Ca2Y2Te3As4Se8 [C2] | ML-HSE06 | predicted bandgap energy 1.28 eV
SrLaPa2Ta4N12 [Pmma] | ML-HSE06 | predicted bandgap energy 0.00 eV
Fr2AlRu3O12 [R-3m] | ML-HSE06 | predicted bandgap energy 0.00 eV
CuNbPtS4 [I-4] | ML-HSE06 | predicted bandgap energy 1.31 eV